formula	symmetry	system	theory	remark	result
Y4GeTeSn2	P2/m	-	ML-r2SCAN	-	K0 62 GPa
glassy Si15Te68Se17	-	-	ML-r2SCAN+rVV10	a learned potential made the glass	dens. 4.9 g/cm3
amorphous As46Ge14S40	-	-	ML-r2SCAN	a learned potential made the glass	total dielectric constant (electronic + ionic) 10
In0.25Ga0.75As0.25Sb0.75/AlAs0.1875P0.8125 heterojunction (substrate: GaAs(001))	-	-	ML-HSE06 with spin–orbit coupling	this method failed a lab check	valence band offset of In0.25Ga0.75As0.25Sb0.75 with respect to AlAs0.1875P0.8125 1.8 eV
Ho2Cu3ScO6	P63/mcm	-	ML-r2SCAN	without LO-TO splitting	highest Γ-point phonon frequency 744 cm-1
MgTi2Ni6Ge2O14	P-1	-	ML-r2SCAN+U	-	conduction-band effective mass 3 m₀
(101)-oriented double perovskite strontium nickel tungstate surface	I4/m	from the bulk band edges	ML-HSE06	-	ionization potential (IP) 5.5 eV
GaAl3N4	Cm	substitutional Si impurity at the Al site, growth conditions giving the lowest defect formation energy	ML-r2SCAN with HSE06 band edges	further charges may be stable	formation energy with the Fermi level at midgap -0.2 eV